Rough figures, taken from calculations and perturbed at random

Formula & Space group & System & Method & Remark & Result \\
\hline
InGaZnO4 & P2/m & N on O's site next to interstitial H, an ordered alloy & approximate HSE06 & N_O–H_i(+5) may not be converged & charge-state transition level (5+/0) under the CBM 2.25 eV \\
monoclinic HfO2 & P21/c & Nb–vacancy defect pair (Nb_{Hf}–v_{Hf}) & approximate HSE06 & Nb_Hf–v_Hf(-4) may not be converged; Nb_Hf–v_Hf(-5) may not be converged; Nb_Hf–v_Hf can rearrange into a lower defect; at or just beyond a band edge in HSE06 & charge-state transition level (4-/5-) under the CBM -0.33 eV \\
zinc-blende GaAs & F-43m & Si on Ga's site next to a vacancy of As & approximate HSE06 & Si_Ga–v_As(-1) can rearrange into a lower defect; Si_Ga–v_As(-2) can rearrange into a lower defect; Si_Ga–v_As can rearrange into a lower defect; at or just beyond a band edge in HSE06 & charge-state transition level (-/2-) under the CBM 0.06 eV \\
α-quartz SiO2 & P3221 & P–F defect pair (P_{Si}–F_{i}) & approximate HSE06 & P_Si–F_i(0) is lower with its parts further apart & charge-state transition level (+/0) under the CBM 6.69 eV \\
β-Si3N4 & P63/m & Al on Si's site next to Ge on Si's site & approximate HSE06 & Al_Si–Ge_Si(-3) has rearranged away from the named sites; some electrons of Al_Si–Ge_Si(-3) may be the host's own & charge-state transition level (-/3-) under the CBM 0.18 eV \\
AlN & - & Li–vacancy defect pair (Li_{Al}–v_{N}) & approximate HSE06 & - & charge-state transition level (+/0) under the CBM 2.94 eV \\
cubic Y2O3 & Ia-3 & Zr on Y's site next to a vacancy of O & approximate HSE06 & - & charge-state transition level (2+/+) under the CBM 1.79 eV \\
m-ZrO2 & - & Sr–Ta defect pair (Sr_{Zr}–Ta_{Zr}) & approximate HSE06 & - & charge-state transition level (-/2-) under the CBM 0.67 eV \\